A fitted model's guesses for known or invented materials

ML-r2SCANh gives monoclinic Ta$_2$Zr$_6$O$_{17}$ in C2, monoclinic an ion-clamped dielectric constant of 4.84. ML-HSE06 + spin-orbit coupling predicts that Al0.9375Ga0.0625Sb/In0.875Ga0.125As0.4375P0.5625 on InAs(001) (remark: this method failed a lab check) has a conduction band offset E$_c$(In$_{0.875}$Ga$_{0.125}$As$_{0.4375}$P$_{0.5625}$) − E$_c$(Al$_{0.9375}$Ga$_{0.0625}$Sb) of -1.11 eV. ML-r²SCAN predicts that monoclinic ScLiGe$_2$O$_6$ in P2$_1$/c, monoclinic (temperature: 300) has an average LTC at room temperature excluding isotope scattering, from r2SCAN Boltzmann transport calculations of 2.79 W/mK. ML-r²SCAN predicts that S in Pt at 750 K has a free energy of grain boundary segregation of -1.17 eV. ML-r2SCAN+rVV10 gives trigonal Hf$_2$ON$_2$ in P$\bar{3}$c1, trigonal an average LTC at room temperature excluding isotope scattering, from r2SCAN Boltzmann transport calculations of 12.0 W/mK. ML-r2SCAN+rVV10 gives monolayer GaS on Mg(10-10) an unrelaxed work of separation W$_{sep}$ of 0.28 J/m². ML-r2SCAN+rVV10 predicts that amorphous Al41In36Si13Mg10 oxide (remark: a learned potential made the glass) has an energy of formation ΔE$_f$ of -2.62 eV/atom. ML-r2SCAN+rVV10 predicts that monoclinic Pd$_2$NiP$_4$S$_2$ in P2$_1$/c, monoclinic has an estimated band gap E$_g$ of 0.50 eV. ML-r²SCAN gives Li2GdON in P3m1 a formation energy from the elements of -1.84 eV/atom. ML-r²SCAN predicts that rhombohedral Cu$_3$Mg$_2$Ge in R$\bar{3}$m, rhombohedral has a formation energy from the elements of -0.18 eV/atom. ML-r²SCAN gives trigonal RbNa$_2$At$_3$Pt$_3$O$_{18}$ in P312, trigonal a total (electronic + ionic) dielectric constant of 10.0. ML-r2SCAN+U predicts that the (010) face of monoclinic PuAcK$_2$O$_6$ in P2$_1$/c, monoclinic has a surface energy γ of 0.73 J/m². ML-r²SCAN gives a neutral holmium vacancy (VHo) in monoclinic Mo$_2$Ho$_2$C$_3$ in C2/m, monoclinic (Ho-rich) an energy of formation of 4.90 eV. ML-r²SCAN predicts that Sc-doped Ni at 450 K has a free energy of grain boundary segregation of -0.98 eV. ML-r²SCAN predicts that cubic Au$_4$CoNb in F$\bar{4}$3m, cubic has an estimated band gap E$_g$ of 0.00 eV. ML-r²SCAN gives rhombohedral MnZnBi$_2$O$_6$ in R3, rhombohedral an estimated band gap E$_g$ of 1.72 eV.